Surrogate-model predictions

Calculations on Ga on In's site next to a vacancy of In in bixbyite In2O3 with ML-estimated HSE06 yield an association energy for Ga_In(0) + v_In(0) → Ga_In–v_In(0) of 0.35 eV.